Estimates, from a fitted model

# ML-estimated energy gap [electron volts]; ML-estimated linear thermal expansion coefficient [10⁻⁶/K]; ML-estimated static relative permittivity; ML-estimated thermal conductivity [W/(m K)]
Rb0.08Ba3InSe3.92Cl 2.92 17.6 13.0 0.66
GdSmSb2O8 3.97 7.5 13.9 4.08
Cu2HgGeS2.72Te1.28 1.09 8.8 15.4 1.06
Ga2FeW2S2N4 1.19 6.3 15.0 8.1
Pd0.1Ti0.9Sn2O4 1.48 11.9 67 1.94
Sr2Sc0.97Nd0.03SbO6 3.76 8.2 18.8 3.93
K2O6PbTe 2.28 13.1 14.9 3.63
V3N5 (Imm2, #44) 0.60 8.2 22.5 16.4
Ba3BiP3O12 4.01 13.3 12.7 1.41
Cu4Gd4Cs2S9 2.00 15.1 14.4 0.94
TiP0.95As0.05O4 2.50 10.3 9.5 3.36
CuBiCd0.1S0.9O 1.09 15.5 86 0.82
K1.88Cs0.12CdSe2O6 4.77 25.9 8.3 1.24
Sr2ZnCu2S2Se2 2.28 15.7 14.5 1.20
RbSiAsSe5 1.97 24.7 11.5 0.69
BaMgTeAu (P4/nmm, #129) 1.11 17.3 15.2 4.82
CsTi3GaO8 3.35 8.4 23.8 1.96
barium zinc germanate (BaZnGeO4) (Ama2, #40) 4.89 9.3 9.4 2.57
Rb3Er0.03Sb0.97Se3 2.17 29.7 7.8 0.60
ZrKNaSe3 1.94 23.2 19.3 1.04
ScSr2IO7 3.43 10.1 16.5 2.29
YbNb0.95Ta0.05O4 (C2/c, #15) 4.83 7.4 20.1 3.37
In0.52Ga0.48P 1.91 5.4 12.0 18.3
Cu12Ba4K6Se13 1.80 24.0 11.6 0.74
Ia-3 Be2.88Ba0.12N2 3.45 8.5 10.2 12.9
PdTbSb 0.21 12.1 18.7 2.16
SrLa2O2Se2 3.10 12.2 17.3 2.38
BiTa6GdSe2O16 2.46 5.1 42.5 1.79
Ir0.25Pt0.75Sn3P3 0.69 9.8 25.9 2.70
NiMn2Te3 0.67 15.0 18.1 4.10
SrP4O7 6.10 18.3 6.3 2.96
CdCr1.95In0.05Se4 1.24 7.6 12.0 2.90